compound; space group; case; theory; remark; result
cubic TiC (100)/orthorhombic Rb2PtS2 (001) interface; -; -; ML-r2SCAN+rVV10 with HSE06 band edges; this method failed a lab check; n-type Schottky barrier height 2.01 eV
NiTaCrRu; F-43m; -; ML-r2SCAN meta-GGA; -; shear modulus of elasticity 78 GPa
Cs4PbO4 (100) surface; P21/c; from the bulk band edges; ML-HSE06 hybrid DFT; -; ionization potential (IP) 3.82 eV
Cd2CaWO6; C2/m; -; ML-DD-r2SCANH with spin-orbit coupling; -; estimated VBM–CBM gap 4.63 eV
Pt2Si on top of GaAs (001); -; -; ML-r2SCAN meta-GGA; -; specific interfacial energy 0.86 J m⁻²
Be4Te3Se; P-4m2; substitutional Sb on the Te site, optimal growth conditions for forming the defect; ML-r2SCAN with HSE06 band edges; further charges may be stable; formation energy (E_F = E_g/2) 0.55 eV
Cd14SnSe16; Pma2; C on Cd's site; ML-DD-RSH-CAM; further charges may be stable; (0/-) thermodynamic transition level above the valence band edge 1.94 eV
CsAcSeS; R3m; -; ML-r2SCAN+rVV10; -; m_h 1.59 m0